Estimates, from a fitted model

For each compound: ML-estimated coefficient of thermal conductivity [W/(m K)]; ML-estimated volume per atom [Å³]; ML-estimated Debye temperature [K]
CdLi₂S₂ (I4/mmm, tetragonal), 3.25 18.65 340
AsOY, 4.84 17.42 350
HgAsS3 (C2/m), 0.91 23.3 180
Li₂O₆SeZr, 3.56 10.47 580
Ir₃Nd₇O₁₃Re₂Se₆, 2.08 16.14 270
GeInSe3, 1.47 25.4 190
BeAl₁.₉₉Cr₀.₀₁O₄, 31.2 8.13 1100
Cr₃Cu₄Se₁₀Ti₂, 1.47 20.0 230
AlGe₃NaO₈, 2.73 12.58 450
AsCoZr, 7.8 15.17 440
GdHO₈W₂ (C2/c, monoclinic), 2.95 12.05 320
MgS₅, 2.36 23.2 270
MgSiN₂Na₀.₀₁₂Tl₀.₀₀₈O₀.₀₃, 16.0 10.72 870
AgPPb₂S₇, 0.63 23.5 180
Ni₀.₈₀₇₅Fe₀.₀₄₂₅V₂Se₄, 2.39 17.89 270
O₇ScSi₂Yb, 4.91 12.03 560
Cd₀.₂Mn₀.₈Te (F-43m, cubic), 2.14 30.9 160
As₂F₆, 1.29 16.48 190
Bi₃PtTi₂, 3.06 22.6 190
Cu₃NbS₂.₂₅Se₁.₇₅, 2.85 21.1 270
BaGa₂GeTe₆, 0.64 33.2 170
Bi₂Te₁.₂S₁.₈, 0.91 28.9 180
SrYb2Se4, 1.39 26.5 210
Al2CdIn2Se7, 1.07 26.8 210